Surrogate-model predictions

{"formula": "bcc Na(110)/orthorhombic BaMgF₄(010) interface", "xc": "ML-estimated r2SCAN+rVV10", "remark": "this method failed a lab check: work of separation", "work of separation [J/m²]": 0.38}
{"formula": "trigonal Sc₂C(011̄1)/orthorhombic RuB₂(110) interface", "xc": "ML-estimated r2SCAN+rVV10", "work of separation [J/m²]": 4.09}
{"formula": "tetragonal NbPd₃(112)/delafossite PtCoO₂(0001) interface", "xc": "ML-estimated r2SCAN+rVV10", "work of separation [J/m²]": 5.93}
{"formula": "hexagonal Ru(101̄1)/orthorhombic IrSi(101) interface", "xc": "ML-estimated r2SCAN+rVV10", "work of separation [J/m²]": 4.85}